Estimated by a model fitted to DFT

Compound	Theory	Work of separation [J/m²]
Ga₂AsP (100) (P4̄m2) [zincblende (110)]/InF₃ (011̄2) (R3̄c) interface	ML-estimated r2SCAN+rVV10	0.99